Surrogate-model predictions

Im-3m K(110) on P-43m Cu3VSe4(100) | surrogate r²SCAN+rVV10 (remark: this method failed a lab check: work of separation) | separation work 1.1 J/m2
SrRuO3(010)/Ac(100) junction | surrogate r²SCAN+rVV10 | separation work 5 J/m2
I4/mmm ZrH2(101) on Pnma Pt2Ge3(001) | surrogate r²SCAN+rVV10 | separation work 2.2 J/m2
Sr3GeO(010)/YN(100) junction | surrogate r²SCAN+rVV10 | separation work 0.9 J/m2
P63/mmc Be(0001) on Pm-3m CoAl(110) | surrogate r²SCAN+rVV10 | separation work 3.9 J/m2
LaMg3(100)/IrGe(001) junction | surrogate r²SCAN+rVV10 | separation work 2.9 J/m2
interface between Pd(111) and TiAl-terminated Ti3AlC(001) (antiperovskite type) | surrogate r²SCAN+rVV10 (remark: this method has passed no lab check, and failed one on pairs that react) | ideal work of separation (W_sep) 4.5 J/m2
CoGa(110)/LiCoO2(10-14) junction | surrogate r²SCAN+rVV10 (remark: this method failed a lab check: work of separation) | separation work 1.6 J/m2
ScTe(10-13)/Pt3Te4(0001) junction | surrogate r²SCAN+rVV10 | separation work 1.3 J/m2
NbTe4(110)/CdAs2O6(10-11) junction | surrogate r²SCAN+rVV10 (remark: this method failed a lab check: work of separation) | separation work 0.4 J/m2
I4/mmm VNi3(001) on P-3m1 Sm2O2Se(01-11) | surrogate r²SCAN+rVV10 (remark: this method failed a lab check: work of separation) | separation work 2.2 J/m2
P4/nmm Ta2Se(001) on Fm-3m TaC(100) | surrogate r²SCAN+rVV10 | separation work 0.8 J/m2
Pm-3m AuZn(100) on Fm-3m NbC(100) | surrogate r²SCAN+rVV10 | separation work 2.8 J/m2
I4/mmm MoSi2(001) on Pna21 ZnSiN2(010) | surrogate r²SCAN+rVV10 (remark: this method failed a lab check: work of separation) | separation work 2.3 J/m2
interface between Ce(001) and Ta3N5(110) (pseudobrookite type) | surrogate r²SCAN+rVV10 (remark: this method failed its lab check) | ideal work of separation (W_sep) 2.5 J/m2
ThRh3(111)/Hf3Al3C5(0001) junction | surrogate r²SCAN+rVV10 | separation work 3.7 J/m2